Estimates, from a fitted model

# ML-estimated E_g [electronvolts]
Cs$_{1.85}$Rb$_{0.15}$Li$_2$SiO$_4$ 5.87
BiSCl$_{0.18}$I$_{0.82}$ 1.57
Cu$_2$InTaTe$_4$ 1.18
KAlS2 4.48
KAgBr2 3.63
Sc$_2$Co$_2$Se$_3$O$_3$ 0.61
BaTa$_2$Nb$_2$O$_{11}$ 3.28
Nb0.96Ti0.04CuN2 1.40
K3TbGe3H2S10 2.99
MgHg$_3$(TeCl$_2$)$_2$ 2.65
SrReH$_9$ 3.73
CsAg$_5$(PS$_4$)$_2$ 2.61
tetragonal HgAg$_2$Cl$_4$ (I$\bar{4}$) 3.15
VZn$_2$Bi$_{0.99}$Cs$_{0.01}$O$_6$ 2.44
Ce$_{0.96}$Eu$_{0.04}$S$_{1.925}$ 1.74
CsCuBiSe$_3$ 0.60
ZrTa$_{0.9}$P$_{0.1}$N$_3$ 1.83
Sr$_3$Bi(TaO$_4$)$_3$ 3.59
triclinic S$_4$Mo$_3$Cl (P$\bar{1}$) 1.15
ZnAsF$_3$CGe$_4$ 2.01
NaGeTaS$_{4.95}$Se$_{0.05}$ 1.71
trigonal Cs$_3$Au$_2$Br$_9$ (P$\bar{3}$m1) 1.71
Eu$_2$Hg$_2$Se$_3$Br$_4$ 2.02
SnH$_5$CI$_{2.11}$Br$_{0.89}$N$_2$ 1.79
Ir0.58Rh0.108Sc0.252Se2 0.83
Tb$_2$Te$_3$ (terbium(III) telluride) 0.76
BaGa$_2$(As$_2$O$_7$)$_2$ 4.27
S$_{11}$Ge$_{19}$ 1.22
GaAs$_{0.4}$Sb$_{0.6}$ 0.72
Sr3Bi1.8Sc0.2S2Cl8 2.60
KSb(CrO$_4$)$_2$ 1.93
orthorhombic K$_2$Sb (Pnma) 0.79